Estimates, from a fitted model

# ML-estimated fundamental gap [electronvolts]; ML-estimated volume per atom [Å³]; ML-estimated Debye temperature [K]; ML-estimated energy of formation [eV/atom]; ML-estimated bulk modulus B [gigapascals]
KCd4As2.4P0.6: 0.52 25.6 193 -0.30 40
Sb5FO7: 3.28 16.70 251 -1.54 32
ordered SrSe2.5Te0.5: 1.38 27.5 205 -1.17 35
Nb3KO14Te3: 3.49 14.95 330 -2.10 56
Ca3.1Gd0.9Bi3: 0.29 31.5 191 -1.03 41
Na2ErAsO5: 4.91 13.53 402 -2.52 75
CaMg0.78Zn1.22N2: 2.35 12.70 550 -0.76 120
PbBrI: 2.92 34.4 104 -0.77 19